Task: estimate the ML-r2SCAN result for Co5Ni3As10W2 in I4/mmm.
Answer: maximum local spin magnetic moment μ_spin within a sphere 0.48 μ_B

Task: estimate the ML-r2SCAN result for CoZn3 in P63/mmc.
Answer: ε″ (interband, 3 eV) 13.6

Q: What does ML-r2SCAN give for tetragonal CaHPZn in P4/nmm?
A: The conduction-band effective mass along c is 0.98 mₑ.

Task: estimate the ML-r2SCAN+rVV10 with HSE06 band edges result for P42/mnm TaO2(100) on F-43m CdSe(110), fit 3 (remark: this method failed a lab check).
Answer: p-type Schottky barrier 1.71 eV

Q: What does ML-r2SCAN give for orthorhombic N9P5Y6Zr7 in Pmmm?
A: The bandgap calculated with spin–orbit coupling (SOC) is 0.00 eV.

Task: estimate the ML-r2SCAN result for monoclinic Ag5Ca16Mg2Pt2Sb2 in P21.
Answer: ε″ (interband, 3 eV) 5.11

Q: What does ML-r2SCAN+rVV10 with HSE06 band edges give for P63/mmc C(0001) on Fm-3m CaO(100), fit 2 (remark: this method failed a lab check)?
A: The p-type Schottky barrier is 0.96 eV.

Task: estimate the ML-r2SCAN and r2SCAN+rVV10 result for SbTe in Cmc21.
Answer: birefringence 1.415

Q: What does ML-r2SCAN give for rhombohedral ordered ScPd2Ge0.5Si0.5 in R-3m?
A: The elastic modulus is 78 GPa.

Task: estimate the ML-r2SCAN result for orthorhombic GaMg3Ru in Pmmn.
Answer: formation energy with SOC -0.12 eV/atom

Task: estimate the ML-r2SCAN result for orthorhombic C3MgPd4 in Fmm2.
Answer: bulk-to-shear modulus ratio 3.79

Q: What does ML-r2SCAN give for monoclinic Bi2CrZr6 in Pm?
A: The spectral reflectance R(λ) at 650 nm is 52.5 %.